Estimated by a model fitted to DFT

monoclinic hafnium oxide, P–P defect pair (P<sub>O</sub>–P<sub>Hf</sub>) by ML-estimated HSE06 -> binding energy (positive if they attract) (P_Hf(+1) + P_O(-1) → P_Hf–P_O(0)) 2.21 eV